Estimated by a model fitted to DFT

1. 4H-silicon carbide, complex of arsenic substituting for carbon and palladium substituting for silicon (As$_{C}$–Pd$_{Si}$): surrogate hybrid DFT (HSE06) E$_{b}$ (isolated defects minus complex) for As$_{C}$ (q = +1) + Pd$_{Si}$ (q = 0) ⇌ (As$_{C}$-Pd$_{Si}$) (q = +1) 0.5 eV
2. baddeleyite-type hafnium oxide, complex of manganese substituting for hafnium and a hydrogen interstitial (Mn$_{Hf}$–H$_{i}$): surrogate hybrid DFT (HSE06) (remark: shallow levels aren't counted) trap depth E$_{c}$ − E$_{t}$ (2-/3-) 0.74 eV
3. zinc-blende boron nitride, complex of indium substituting for boron and strontium substituting for boron (In$_{B}$–Sr$_{B}$): surrogate hybrid DFT (HSE06) E$_{b}$ (isolated defects minus complex) for In$_{B}$ (q = +1) + Sr$_{B}$ (q = +1) ⇌ (In$_{B}$-Sr$_{B}$) (q = +2) 0.62 eV
4. bixbyite In2O3 (space group Ia-3), C on O's site next to Nb on In's site: surrogate hybrid DFT (HSE06) E$_{b}$ (isolated defects minus complex) for C$_{O}$ (q = +2) + Nb$_{In}$ (q = +2) + 2 e⁻ ⇌ (C$_{O}$-Nb$_{In}$) (q = +2) 0.47 eV